Estimates, from a fitted model

# ML-estimated fundamental band gap [eV]; ML-estimated rigidity [GPa]; ML-estimated modulus of compression [GPa]
Cs9La2P5: 1.3, 7.5, 18.4
BaAg1.8Cu0.2GeSe4: 1.6, 15.6, 39.2
Sr1.5Ba0.5CrFeO5: 1.6, 66, 130
Ce5Te4O10F11: 3.4, 34.8, 69
ScGa3O6: 5.0, 82, 181
GeS0.23Se0.77: 1.3, 20.5, 37.4
Sr0.94Ba0.06TiN2: 1.7, 54, 115
Rb4CeCr5Sn2S15: 1.2, 21.8, 38.9
Sr6Ga2SnSe11: 2.2, 19.7, 38.9
KCu3Sn2O6: 2.1, 36.2, 107
GaP0.19Sb0.81 (F-43m): 0.9, 36.7, 64
Cs3Zn3Sn3As7: 1.0, 20.1, 31.9
EuMg0.2Hg0.8GeSe4: 2.0, 17.4, 37.8
LiClTe2: 1.2, 10.5, 21.9
AgSi15: 0.75, 51, 88
Zn2InAs2: 0.63, 30.2, 59